Machine-learning estimates for real and hypothetical materials (not first-principles results):

Ba2W5PtB2 (P4/mbm) was studied in ML-r2SCAN, where its R(450 nm) equals 48.6 %. tetragonal Ca3In12Ga (P4/mmm) was studied in ML-r2SCAN, where its R(450 nm) equals 82.7 %. Within ML-r2SCAN, Sr2YInFe2Mo4 (P2/m) is found to have a R(450 nm) of 53.2 %. Within ML-r2SCAN, cubic BaYB12 (Fm-3m) is found to have a R(450 nm) of 30.0 %. tetragonal MgGa3Ir3Pt (P4/mmm) was studied in ML-r2SCAN, where its R(450 nm) equals 46.9 %. tetragonal PtCuHf (I4mm) was studied in ML-r2SCAN, where its R(450 nm) equals 43.7 %. hexagonal ScNbSnN (P-6m2) was studied in ML-r2SCAN, where its R(450 nm) equals 51.3 %. Within ML-r2SCAN, trigonal Rh3ZrCu8 (P3m1) is found to have a R(450 nm) of 58.9 %. Within ML-r2SCAN, Ba3Sr2Mg4Al5Ga6 (Pnma) is found to have a R(450 nm) of 60.0 %. tetragonal BaYZn2Sn4Au2 (P4/mmm) was studied in ML-r2SCAN, where its R(450 nm) equals 60.1 %. Lu2SbS (R3m) was studied in ML-r2SCAN, where its R(450 nm) equals 36.0 %. tetragonal Nb4CoNi (P4/mcc) was studied in ML-r2SCAN, where its R(450 nm) equals 57.6 %. Nb4MoGe3 (I4/mcm) was studied in ML-r2SCAN, where its R(450 nm) equals 52.1 %. Within ML-r2SCAN, Ba5Ra5Ni2Ir2 (R3) is found to have a R(450 nm) of 45.9 %. Zn3Ga4Al (R-3m) was studied in ML-r2SCAN, where its R(450 nm) equals 88.7 %. monoclinic ordered Rb0.5Na0.5HgAs (P2_1) was studied in ML-r2SCAN+rVV10, where its R(450 nm) equals 38.9 %. Within ML-r2SCAN, tetragonal AlMn6Au (P4/mmm) is found to have a R(450 nm) of 46.3 %. Within ML-r2SCAN, orthorhombic Mg6Pt5Ga (Immm) is found to have a R(450 nm) of 62.0 %. Within ML-r2SCAN, hexagonal LaIn2 (P6/mmm) is found to have a R(450 nm) of 50.2 %. rhombohedral Sr2La2Ga3Sb2Pt3 (R32) was studied in ML-r2SCAN, where its R(450 nm) equals 41.4 %. Within ML-r2SCAN, hexagonal CaAg4CuGa2 (P-6m2) is found to have a R(450 nm) of 56.8 %. Hf2RhSi2 (P4/mbm) was studied in ML-r2SCAN, where its R(450 nm) equals 48.6 %. monoclinic BaSr2Al2Ag2 (C2/m) was studied in ML-r2SCAN, where its R(450 nm) equals 48.1 %. Within ML-r2SCAN, orthorhombic Co5Pt4 (Cmcm) is found to have a R(450 nm) of 63.8 %. Within ML-r2SCAN, LaMgInSi (Pmmm) is found to have a R(450 nm) of 57.7 %. tetragonal Sc4Y3In (P4/mmm) was studied in ML-r2SCAN, where its R(450 nm) equals 44.7 %. tetragonal Al8Zn7SiNi7Pd11 (P4/nmm) was studied in ML-r2SCAN, where its R(450 nm) equals 46.0 %. Within ML-r2SCAN, tetragonal La2Pd3Ni4Sn (P-4m2) is found to have a R(450 nm) of 50.5 %. Within ML-r2SCAN, Hf2Au2Ga15 (R-3m) is found to have a R(450 nm) of 70.0 %. Within ML-r2SCAN, CaZrAuAg (Cmc21) is found to have a R(450 nm) of 47.1 %. Within ML-r2SCAN, orthorhombic BaPt2Al (Pmmn) is found to have a R(450 nm) of 46.2 %. hexagonal Co3Al (P6_3/mmc) was studied in ML-r2SCAN, where its R(450 nm) equals 58.9 %.